- ZnHf2O5 [Cmcm, no. 63], (110) slab: ML-r²SCAN E_surf 0.95 J m⁻²
- Ta2FeSe4S2 [R3m], (0001) surface: ML-r2SCAN+rVV10 E_surf 0.17 J m⁻²
- AlGaO3 [P6_3/mmc, no. 194], (10-10) slab: ML-r2SCAN+rVV10 E_surf 1.64 J m⁻²
- ScAl2 [P-3m1, no. 164], (01-11) slab: ML-r²SCAN E_surf 1.24 J m⁻²
- Y3Fe5O12 [Ia-3d, no. 230], (100) slab: ML-r²SCAN E_surf 1.53 J m⁻²
- Ca2La4In3Sn9Rh12 [P-1, no. 2], (01-1) slab: ML-r²SCAN E_surf 1.12 J m⁻²
- ZrTeS3 [Pbca, no. 61], (001) slab: ML-r2SCAN+rVV10 E_surf 0.16 J m⁻²
- Zr4UMo7O32 [P1], (10-1) surface: ML-r²SCAN E_surf 0.57 J m⁻²
- BaCoGa2 [Cmcm, no. 63], (310) slab: ML-r2SCAN+rVV10 E_surf 0.92 J m⁻²
- ZrNi2Zn3 [Imm2, no. 44], (101) slab: ML-r²SCAN E_surf 1.70 J m⁻²
- Ba4SrZr5O15 [R-3m, no. 166], (10-14) slab: ML-r²SCAN E_surf 1.26 J m⁻²
- Hf2Ti3Bi2 [C2/m, no. 12], (101) slab: ML-r2SCAN+rVV10 E_surf 1.32 J m⁻²
- Ba3SrV2O9 [Fd-3m], (111) surface: ML-r²SCAN E_surf 0.73 J m⁻²
- La2Ir3Si [Pmm2, no. 25], (010) slab: ML-r²SCAN E_surf 1.45 J m⁻²
- ZnAl2SiN4 [Cmc2_1, no. 36], (100) slab: ML-LDA E_surf 2.45 J m⁻²
- La2SbSe [P4/nmm], (101) surface: ML-r²SCAN E_surf 0.81 J m⁻²